Properties predicted by machine learning for known or invented materials

Compound; Symmetry; Case; Theory; Remark; Result
Zr; P63/mmc, No. 194; dilute Sn solute; ML-DFT-r2SCAN; -; heat of solution from its element -1.3 eV
MgZrVH2O6; P-4; Mg migration by the interstitial mechanism, charge: 2, path: the easiest; ML-r2SCAN+U on a learned potential's paths; -; migration barrier 0.7 eV
SiC; P63mc; interstitial H; ML-DFT-HSE06; further charges may be stable; transition level above valence band (+1/0) 2.1 eV
Nb2SiO; P63/mmc, No. 194; -; ML-DFT-r2SCAN; -; plasma frequency 4.5 eV